Compound & Space group & Functional & ε_elec from r2SCAN \\
\hline
trigonal BaLa4Te3O16 & P-3m1 & ML-DFT-r2SCAN & 3.9 \\
monoclinic NaSb & P2_1/c & ML-DFT-r2SCAN & 11 \\